Values estimated by a neural network for possibly hypothetical materials (not simulated directly):

At the ML-r²SCAN+rVV10 level, IrVTe4 (401) (Cm) shows a surface energy per unit area of 0.4 J/m².